Calculated results with some random noise added

Compound; Space group; System; Theory; (+/0) thermodynamic transition level above the valence band edge [eV]
diamond cubic Si; Fd-3m; S on Si's site next to interstitial O; approximate hybrid DFT (HSE06); 0.42